Ca₂Co₄GeSi₃ in #99 was studied in ML-DFT-r2SCAN, where its d ln M/d ln V equals 5.10.
Within ML-r2SCAN+rVV10, Sn13H9CoNO5 in C2/c is found to have a d ln M/d ln V of 0.58.
Within ML-r2SCAN+U, Co₃Sb(PO₄)₄ in #6 is found to have a d ln M/d ln V of 0.04.
Within ML-DFT-r2SCAN, Gd₂Fe₁₇P₃ in #166 is found to have a d ln M/d ln V of 0.61.
ScTi₄V in #35 was studied in ML-DFT-r2SCAN, where its d ln M/d ln V equals 1.75.
Within ML-DFT-r2SCAN, Nb₂AlSi₂Ni₇ in #12 is found to have a d ln M/d ln V of 4.91.
La₂CoNi₃P₄ in #115 was studied in ML-DFT-r2SCAN, where its d ln M/d ln V equals 0.85.
Within ML-DFT-r2SCAN, Li₈Gd₅Au₁₁O₂₆ in #1 is found to have a d ln M/d ln V of -0.02.